Machine-learning estimates, not calculations

orthorhombic Hf1 O2 (Pca2_1, orthorhombic), Y–P defect pair (YHf–PO) | ML-estimated HSE06 (remark: shallow levels aren't counted) | E(6+/4+) - E_VBM 1.54 eV